README: all listed values are machine-learned estimates of what the stated method would give and should not be cited as calculations or measurements. Some random noise has been added.

We report the surrogate HSE06 neutral-pair binding energy for a complex of Ru at an interstitial site and a single Na interstitial at nearest-neighbour separation in germanium as 1.32 eV.
For reference, the surrogate r2SCAN segregation energy for one Li atom in an interstitial position at an interface site in the Ti/Si(001) stack (remark: an idealized interface) is 0.0 eV.
In surrogate HSE06, the defect binding energy (pair and separate parts all uncharged, positive means bound) associated with a defect pair in zinc-blende CdTe with the O_i defect next to Se at a site normally held by Te is about -0.18 eV.
[surrogate HSE06] The pair dissociation energy (energy needed to split the neutral pair into isolated neutral defects) for a pair of adjacent defects in silicon comprising an extra O atom between lattice sites and a substitutional Mn atom is 0.4 eV.
For a single Mo interstitial at the junction of Hf3Si2 (U3Si2 type) and Si(001) (remark: an idealized interface), the surrogate r2SCAN energy of segregation (dopant at the optimal interface site minus dopant in the semiconductor) is about -2.4 eV.
The surrogate HSE06 result for the interstitial detachment energy (cost of moving the added interstitial far from the cluster, all species neutral) of a single W interstitial added to a vacancy decorated with three Be on adjacent substitutional sites in germanium is 2.8 eV.
In the surrogate r2SCAN description of one Ti atom in an interstitial position at the interface of Si(001) with an overlayer of TiGa3 (relaxed from COD 1533859) (remark: an idealized interface), the energy of segregation (dopant at the optimal interface site minus dopant in the semiconductor) is -2.4 eV.
Note that the surrogate r2SCAN+rVV10 separation energy per unit area (after relaxation, impurity kept on the side that minimizes the energy) for Co(0001) on MgGa2O4(001) (spinel structure) with 9.4 atoms of H per square nanometre where the two meet (remark: this method failed a lab check: a work of adhesion's change between two substrates) is 0.48 J/m².
With the surrogate r2SCAN functional, the interface segregation energy for As occupying one Ge site at the interface of PtSi on Ge(111) (remark: an idealized interface) works out to -0.4 eV.
For the minimum segregation energy (interface minus semiconductor interior, at the most favourable site) of the Cr_i defect at the interface of Ge(001) with an overlayer of Pd (fcc) (remark: an idealized interface), surrogate r2SCAN yields about -2.5 eV.
Within surrogate r2SCAN+rVV10, the work of separation after relaxation for the interface between Ag(001) and Al-ended 211 MAX-type Ti2AlC(0001) containing Zr at an areal density of 10.3 nm^-2 (remark: this method has passed no lab check, and failed one on pairs that react) comes to 3.0 J/m2.
Method: surrogate r2SCAN; property: interface segregation energy (lowest-energy interface site minus semiconductor bulk site); structure: a single Cr interstitial at an interface site in the TaGe2/Si(001) stack (remark: an idealized interface); value: -2.0 eV.
The surrogate r2SCAN+rVV10 value of the interfacial work of separation for the interface between RuAl(110) and WC-ended ζ-Fe2N-type W2C(110) containing 11.3 F atoms per square nanometre (remark: this method has passed no lab check, and failed one on pairs that react) is about 1.09 J/m2.
Estimated relaxed film-substrate work of separation for a film of TiN(001) on Ta-ended Ta2AlC(0001) (211 MAX structure) with S at 0.41 monolayer coverage at the interface (remark: not checked against measurements) (surrogate r2SCAN): 1.0 J/m2.
What does surrogate r2SCAN give for the bulk-to-interface segregation energy of Se on the Si sublattice located at the Si(110)/Ti3Cu4 boundary (remark: an idealized interface)? about -2.66 eV.
